ML estimates for known or invented materials.

1L Bi2Te3/Tl(0001) by ML-r2SCAN+rVV10 => unrelaxed work of separation 0.5 J/m²
monolayer GaTe on AuAl2(111) by ML-r2SCAN+rVV10 => unrelaxed work of separation 0.4 J/m²
1L Sb2Te3/TiN(100) by ML-r2SCAN+rVV10 => unrelaxed work of separation 0.7 J/m²
monolayer WSSe (S side down) on PtTe by ML-r2SCAN+rVV10 => unrelaxed work of separation 0.3 J/m²
monolayer GaTe on Ru(10-10) by ML-r2SCAN+rVV10 => unrelaxed work of separation 1.6 J/m²
1L WSi2N4/Nb(110) by ML-r2SCAN+rVV10 => unrelaxed work of separation 0.5 J/m²
1L Bi2Se3/Sn(101) by ML-r2SCAN+rVV10 => unrelaxed work of separation 0.4 J/m²
monolayer MoTe2 on In(101) by ML-r2SCAN+rVV10 => unrelaxed work of separation 0.4 J/m²
1L PdSe2/PdBi2 by ML-r2SCAN+rVV10 => unrelaxed work of separation 0.4 J/m²
1L α-In2Se3 (tetrahedral In down)/Rh(110) by ML-r2SCAN+rVV10 => unrelaxed work of separation 2.8 J/m²
1L Bi2Se3/Ti(0001) by ML-r2SCAN+rVV10 => unrelaxed work of separation 5.7 J/m²
1L MoSi2N4/As(01-12) by ML-r2SCAN+rVV10 => unrelaxed work of separation 0.3 J/m²